Machine-learning estimates, not calculations

| Compound | Case | Method | Binding energy (positive if they attract) (v_As(-1) + Li_i(+1) → v_As–Li_i(0)) [eV] |
|---|---|---|---|
| zinc-blende GaAs | missing arsenic atom paired with an extra, interstitial lithium atom | ML-predicted HSE06 | 0.77 |